Machine-learning estimates, not calculations

WSi2 (101) on top of RbTbSe2 (10-14); estimated r2SCAN+rVV10 (remark: this method failed a lab check: work of separation); separation work 0.82 J m-2
Co2MnSi (110) on top of Ta2Se3 (10-1); estimated r2SCAN+rVV10; separation work 1.28 J m-2
Sc5Ge3 (0001) on top of AlAs (111)A; estimated r2SCAN+rVV10 (remark: this method failed a lab check: work of separation); separation work 2.33 J m-2
ZnGeAs2 (100) on top of SrMoO4 (001); estimated r2SCAN+rVV10; separation work 0.73 J m-2